These calculated values have been blurred a little, so none is exact.

The approximate hybrid DFT (HSE06) data give the binding energy (n-type limit, EF = Ec, energy cost of separating the pair) for an oxygen self-interstitial neighboring a substitutional aluminum impurity at the zinc site in monoclinic InGaZnO4 (IGZO) (P2/m, an ordered alloy) as 1.9 eV.
For a gallium monovacancy neighboring a substitutional silicon impurity at the arsenic site in zinc-blende gallium arsenide (F-43m) (remark: Si_As–v_Ga can rearrange into a lower defect; v_Ga can rearrange into a lower defect), the approximate DFT (r2SCAN) binding energy (Si_As[-] + V_Ga[-] -> (Si_As-V_Ga)[2-], energy cost of separating the pair) is about 0.24 eV.
For a substitutional gallium impurity at the silicon site neighboring a substitutional carbon impurity at the silicon site in zinc-blende Si0.5Ge0.5 (an ordered alloy) (remark: C_Si–Ga_Si(-1) can rearrange into a lower defect; C_Si(0) can rearrange into a lower defect), the binding energy (C_Si[0] + Ga_Si[-] -> (C_Si-Ga_Si)[-], energy cost of separating the pair) at the approximate DFT (r2SCAN) level of theory is 0.16 eV.
In approximate hybrid DFT (HSE06), the binding energy (As_Si[+] + B_Si[-] -> (As_Si-B_Si)[0], energy cost of separating the pair) associated with a substitutional boron dopant neighboring a substitutional arsenic dopant in diamond cubic silicon is about 0.72 eV.
Based on approximate hybrid DFT (HSE06), the binding energy (EF = Ev + Eg/2, energy cost of separating the pair) for an interstitial hydrogen atom neighboring a substitutional sulfur impurity at the phosphorus site in zinc-blende indium phosphide is estimated at about -0.36 eV.
Density functional theory with approximate hybrid DFT (HSE06) puts the binding energy (Te_As[+] + V_Ga[3-] -> (Te_As-V_Ga)[2-], energy cost of separating the pair) for a gallium monovacancy neighboring a substitutional tellurium impurity at the arsenic site in ZB gallium arsenide (remark: v_Ga can rearrange into a lower defect) at about 1.7 eV.
The entry for a substitutional nitrogen impurity at the oxygen site neighboring a substitutional fluorine impurity at the oxygen site in hafnon (hafnium silicate) records the approximate hybrid DFT (HSE06) binding energy (EF = Ev + Eg/2, energy cost of separating the pair) as about 0.8 eV.
